Re3Ti5Ca8O24 (P-1) by ML-r2SCAN+U → K0 187 GPa
Pb2PtSb2 (P4bm) by ML-r2SCAN+rVV10 → K0 68 GPa